Au2SnCl8 [P-1], (1-11) surface, from the bulk band edges by ML-HSE06 -> electron affinity 6.04 eV